# Surrogate-model predictions for known or invented materials (not first-principles results)

ML-r2SCAN with HSE06 band edges run on lanthanum indate (LaInO3) (#62), Cr_La center (remark: further charges may be stable) finished: E(-/0) - E_VBM = 3.5 eV
ML-DD-RSH-CAM run on Be2Sn2AsP3 (#5), Cu_Be center (remark: further charges may be stable) finished: E(-/0) - E_VBM = 0.3 eV
ML-HSE06 run on NaTbSe2 (#166), I_Se center (remark: further charges may be stable; 4f levels left out) finished: E(-/0) - E_VBM = 2.9 eV
ML-r2SCAN with HSE06 band edges run on TlCd(NO2)3 (#146), Si_O center (remark: further charges may be stable) finished: E(-/0) - E_VBM = 2.6 eV